Estimated by a model fitted to DFT

formula; method; remark; W_sep [J m⁻²]
Pnnm Pd2B(110) on P3121 GeO2(10-10); ML-r²SCAN+rVV10; this method failed a lab check: work of separation; 1.99